| formula | space group | system | functional | remark | result |
|---|---|---|---|---|---|
| monoclinic Cu2ZnSiTe2O2 | C2 | point defect V_Cu | ML-r²SCAN with HSE06 band edges | further charges may be stable | (0/-1) CTL above the VBM 0.07 eV |
| Cd3TeS2 | Cc | Cu on S's site | an ML model of the study of a defect (r²SCAN, against HSE06's band edges, with one trapped carrier's self-interaction removed) | further charges may be stable | formation energy of the defect with the Fermi level at mid-gap, under growth conditions that favour it 1.45 eV |
| orthorhombic Li2SeO4 | Fddd | (011) surface, from the bulk band edges | ML-HSE06 hybrid DFT | - | ionization potential (IP) 8.50 eV |
| tetragonal Bi3ZnTe4 | P4/mmm | - | ML-r²SCAN+rVV10 | - | K0 51.0 GPa |
| (Ge12H10O4V2)Cl2 | C2 | - | ML-r²SCAN+rVV10 | - | K0 19.2 GPa |
| orthorhombic Au2In | Pnma | - | ML-r2SCAN meta-GGA | without LO-TO splitting | ω_max(Γ) 154 1/cm |
| orthorhombic Ag5InS4 | Immm | - | ML-r2SCAN meta-GGA | - | heat of formation -0.22 eV atom⁻¹ |
| orthorhombic Cu2SnTe3 (010) deposited on rhombohedral KTbS2 (10-14) | - | - | ML-r²SCAN+rVV10 with HSE06 band edges | this method failed a lab check; 4f levels left out | electron barrier height 1.52 eV |
| Sc3CoC4 contact on GaP (001) | - | - | ML-r2SCAN meta-GGA | - | interfacial energy -0.28 J m⁻² |
| amorphous Zn0.58Hf0.42O1.42 | - | - | ML-r2SCAN meta-GGA | a learned potential made the glass | DC dielectric constant 16.5 |
| NaNS2O4F2 | P21/c | - | ML-r2SCAN meta-GGA | - | electron effective mass 0.69 mₑ |
| orthorhombic Sr2HgS3 | Pnma | temperature: 300 | ML-r2SCAN meta-GGA | - | r2SCAN-BTE orientationally averaged lattice thermal conductivity at 300 K in the isotopically pure limit 1.03 W/mK |
| monoclinic LaCu3O6 | P2_1/m | (10-1) surface, from the bulk band edges | ML-HSE06 hybrid DFT | - | ionization potential (IP) 6.90 eV |
| tetragonal Zn2GaPN4 | I-4 | - | ML-r2SCAN meta-GGA | - | high-frequency relative permittivity 5.16 |
| orthorhombic ordered CsAs0.25P0.75 | Amm2 | point defect O_P, growth conditions giving the lowest defect formation energy | ML-r²SCAN+rVV10 with HSE06 band edges | further charges may be stable | E_form (EF at midgap) 1.48 eV |
| Sn (100)/TaC (001) | - | - | ML-r²SCAN+rVV10 | this method failed a lab check | interfacial work of separation 1.19 J m⁻² |